YAgZn intermetallic [#189] by ML-DFT-r2SCAN → absorption of a small sphere in water (700 to 1350 nm) 6.36 μm²/μm³
CdAlAsTe [#160], V_Te, Δμ at the growth limit of lowest defect ΔHf by ML-r2SCAN+rVV10 with HSE06 band edges (remark: further charges may be stable) → formation energy with Fermi level at valence band top (charge +2) 0.73 eV